Estimates for ideal, clean interfaces

estimated r²SCAN+rVV10 predicts that the orthorhombic Y4C5(100)/orthorhombic Ru2Si(100) interface has a work per unit area to separate the interface into two free surfaces of 2.74 J/m2.
estimated r²SCAN+rVV10 predicts that the cubic HfRu(111)/cubic Ba3SnO(111) interface has a work per unit area to separate the interface into two free surfaces of 2.38 J/m2.
estimated r²SCAN+rVV10 predicts that a film of Co(0001) on Sr-terminated SrVO3(001) (remark: this method has passed no lab check, and failed one on pairs that react) has a reversible work per unit area to separate the interface into two free surfaces of 1.26 J/m2.
estimated r²SCAN+rVV10 gives the hexagonal close-packed Lu(10-11)/fcc Cu(110) interface a work per unit area to separate the interface into two free surfaces of 3.45 J/m2.
estimated r²SCAN+rVV10 gives the L12 Ni3Si(110)/orthorhombic HfSi(001) interface a work per unit area to separate the interface into two free surfaces of 4.18 J/m2.
estimated r²SCAN+rVV10 predicts that the cubic Laves phase LuIr2(111)/hexagonal Pt2Ge(10-10) interface has a work per unit area to separate the interface into two free surfaces of 4.13 J/m2.
estimated r²SCAN+rVV10 gives the hexagonal WB2(0001)/orthorhombic Nb2B3(010) interface a work per unit area to separate the interface into two free surfaces of 4.85 J/m2.
estimated r²SCAN+rVV10 predicts that the cubic ScB12(100)/cubic YB12(100) interface has a work per unit area to separate the interface into two free surfaces of 5.37 J/m2.
estimated r²SCAN+rVV10 predicts that the B2 PrHg(100)/full-Heusler Co2FeAl(110) interface has a work per unit area to separate the interface into two free surfaces of 3.08 J/m2.
estimated r²SCAN+rVV10 predicts that the tetragonal MoO2(101)/tetragonal Fe2B(211) interface has a work per unit area to separate the interface into two free surfaces of 2.3 J/m2.
estimated r²SCAN+rVV10 gives P-6m2 TaN(10-10) on P63/mmc YSF(0001) (remark: this method failed a lab check: work of separation) a work per unit area to separate the interface into two free surfaces of 0.66 J/m2.
estimated r²SCAN+rVV10 gives the γ-Ni(100)/orthorhombic Ag2SO4(111) interface (remark: this method failed a lab check: work of separation) a work per unit area to separate the interface into two free surfaces of 1.51 J/m2.